# Predictions of a model fitted to DFT

amorphous zirconium boron oxynitride (Zr0.71B0.29O0.742N0.742) by ML-r²SCAN (remark: a learned potential made the glass) → static relative permittivity ε_r 23.3
amorphous Zn53Al35Sn7Ga5 oxide by ML-r²SCAN (remark: a learned potential made the glass) → static relative permittivity ε_r 11.1
non-crystalline Si-Hf-Al-O (cation ratio Si:Hf:Al = 54:38:8) by ML-r²SCAN (remark: a learned potential made the glass) → static relative permittivity ε_r 7.9
a-HfSnTiOx (Hf:Sn:Ti = 56:26:18) by ML-r²SCAN (remark: a learned potential made the glass) → static relative permittivity ε_r 18.7
a-Ca0.6Ti0.4O1.4 by ML-r²SCAN (remark: a learned potential made the glass) → static relative permittivity ε_r 16.4
a-SiBH (atomic ratio Si:B:H = 22:48:30, density 2.339 g/cm³) by ML-r²SCAN (remark: a learned potential made the glass) → static relative permittivity ε_r 15.7
amorphous Si78Bi8Ca7Ge7 oxide by ML-r²SCAN (remark: a learned potential made the glass) → static relative permittivity ε_r 5.37
amorphous Zr50Si44Ge6 oxide by ML-r²SCAN (remark: a learned potential made the glass) → static relative permittivity ε_r 11.1